Approximate values from a learned model (not first-principles results):

Calculations on an oxygen interstitial (O_{i}) in AsBiGa2O6 (C2/c, No. 15) (in the growth limit that most favours this defect) with ML-r2SCAN+rVV10 with HSE06 band edges (remark: further charges may be stable) yield a formation energy ΔE_f with the Fermi level at the center of the bandgap of 1.50 eV.

With ML-r2SCAN with HSE06 band edges, we obtain for tungsten at the tantalum position (W_{Ta}) in trirutile-type magnesium ditantalate (in the growth limit that most favours this defect) (remark: further charges may be stable) a formation energy ΔE_f with the Fermi level at the center of the bandgap of -0.21 eV.